1. Ge25F28O4 (P1, no. 1): ML-hybrid DFT (HSE06) estimated smallest valence-to-conduction band separation at the same k-point 3.01 eV
2. CsHg2 (Imma, no. 74): ML-DFT (r2SCAN) ρ × λ (best axis) 21.3 ×10⁻¹⁶ Ω m²